{"compound": "β-Ga0.75Al1.25O3/β-In0.25Al0.75GaO3 heterojunction on β-Al0.5In0.5GaO3(010)", "method": "an ML model of a dielectric-dependent hybrid+SOC", "remark": "this method failed a lab check", "valence band offset (β-Al1.25Ga0.75O3 relative to β-Al0.75In0.25GaO3) [eV]": -0.08}
{"compound": "V3NiC", "space_group": "P21/m", "method": "ML-r2SCAN", "modulus of elasticity in shear [GPa]": 99}